Machine-learning estimates, not calculations

crystal	theory	remark	W_sep [J m⁻²]
tetragonal tungsten disilicide (001)/tetragonal Ti5Se4(110)	ML-estimated r²SCAN+rVV10	-	1.59
P42/mnm MnF2(110) on Pna21 MgGeN2(100)	ML-estimated r²SCAN+rVV10	-	1.42
copper(001)/dinickel silicide (100) (Co2Si structure) stack	ML-estimated r²SCAN+rVV10	this method has passed no lab check, and failed one on pairs that react	3.24
cubic iron(100)/cubic LaPt2(111)	ML-estimated r²SCAN+rVV10	-	2.8
tetragonal silver indium telluride (110)/tetragonal InGaSb2(100) [zincblende (110)]	ML-estimated r²SCAN+rVV10	-	0.98
P213 PtAl(100) on P4/nmm ZrS(001)	ML-estimated r²SCAN+rVV10	-	1.43
cubic niobium carbide (100)/cubic TiRu(111)	ML-estimated r²SCAN+rVV10	-	3.32
rhombohedral SnSb2Te4(0001)/cubic rubidium hexachlorotellurate (100)	ML-estimated r²SCAN+rVV10	-	0.16